Surrogate-model predictions

Task: estimate the ML-predicted HSE06 result for a Zn-on-Zr substitution adjacent to a Na-on-Hf substitution in ordered Hf<sub>0.5</sub>Zr<sub>0.5</sub>O<sub>2</sub> [Pc] (an ordered alloy) (remark: shallow levels aren't counted).
Answer: E(+/0) - E<sub>VBM</sub> 0.74 eV